crystal & space group & method & m$_h$ [m_0] \\
\hline
PCrS3 & P21/m & ML-r2SCAN+rVV10 & 1.3 \\
C$_{11}$H$_{19}$N$_3$O$_3$ & P1 & ML-r2SCAN+rVV10 & 9 \\
calcium pyroniobate & Imma & ML-r2SCAN meta-GGA & 2.2 \\
Cd4SiAg8Sn3O16 & P4mm & ML-HSE06 + SOC & 1.6 \\
Ca4La10Mg5Ti9O42 & C2/m & ML-r2SCAN meta-GGA & 3 \\
La$_3$Mo$_4$O$_{16}$Cl & P1 & ML-r2SCAN meta-GGA & 8 \\
sodium plumbite & P$\bar{1}$ & ML-r2SCAN+rVV10 & 2.7 \\
RbRa2MnZnP3 & Ibam & ML-r2SCAN+rVV10 & 1.8 \\